Approximate values from a learned model for materials that may not exist

Crystal  Space group  System  Functional  Remark  (+/0) CTL above the VBM [eV]
RbKO  No. 139  F on the O site  ML-DFT-HSE06  further charges may be stable  2.8